Q: What does ML-r²SCAN give for tetragonal SnSi2O6(110) surface (P42/mnm, #136)?
A: The surface energy is 1.03 J m-2.

Task: estimate the ML-RPBE result for the (001) surface of Al4Fe2Si3Pd4 (Amm2).
Answer: surface energy 1.08 J m-2